Rough figures, taken from calculations and perturbed at random

formula & space group & system & theory & remark & result \\
\hline
C & Fd-3m & Ge on C's site next to S on C's site & approximate HSE & - & E(−/0) - E$_{VBM}$ 5.32 eV \\
alpha-Al2O3 & R-3c & Zn on Al's site next to Zn on Al's site & approximate HSE & - & E(0/+) - E$_{VBM}$ 0.69 eV \\
monoclinic hafnia & - & defect pair of a lutetium atom occupying a hafnium lattice site and a titanium atom occupying a hafnium lattice site & approximate HSE & - & E(+/2+) - E$_{VBM}$ 0.08 eV \\
2H-WSe2 & P63/mmc & Ta on W's site next to a vacancy of W & approximate HSE & - & E(2−/−) - E$_{VBM}$ 0.86 eV \\
beta-gallium(III) oxide & C2/m & defect pair of a lithium atom occupying a gallium lattice site and a nitrogen atom occupying an oxygen lattice site & approximate HSE & - & E(0/+) - E$_{VBM}$ 1.93 eV \\
α-quartz GeO2 & P3121 & vacancy of O next to interstitial H & approximate HSE & - & E(−/+) - E$_{VBM}$ 4.96 eV \\
monoclinic IGZO & P2/m & tungsten atom occupying an indium lattice site, atomically ordered alloy & approximate HSE & - & E(+/2+) - E$_{VBM}$ 2.61 eV \\
gallium phosphide & - & defect pair of a sulfur atom occupying a phosphorus lattice site and a vacant phosphorus site & approximate HSE & the host may rearrange around S_P–v_P(0); S_P–v_P can rearrange into a lower defect & E(0/2+) - E$_{VBM}$ 0.58 eV \\
4H-silicon carbide & - & defect pair of a boron atom occupying a carbon lattice site and a vanadium atom occupying a silicon lattice site & approximate HSE & - & E(2−/−) - E$_{VBM}$ 3.06 eV \\
CuAu-I ordered InGaAs2 & P-4m2 & Si on Ga's site next to interstitial H, an ordered alloy & approximate HSE & Si_Ga–H_i(+2) can rearrange into a lower defect & E(0/2+) - E$_{VBM}$ 0.59 eV \\
silicon & - & defect pair of indium at a substitutional site and platinum at a substitutional site & approximate HSE & - & E(−/0) - E$_{VBM}$ 0.32 eV \\
hafnon (hafnium silicate) & - & interstitial hydrogen atom & approximate HSE & - & E(−/+) - E$_{VBM}$ 4.17 eV \\